At the ML-r2SCAN shifted to the HSE06 gap level, ordered Na0.75Li0.25AgCl2 [R-3m, #166] shows a birefringence at 589 nm of 0.005.